{"compound": "tetragonal Co3InO5", "space_group": "I4/mcm, no. 140", "method": "ML-DFT-r2SCAN", "min(E_non-FM) − EFM [meV per magnetic atom]": -36}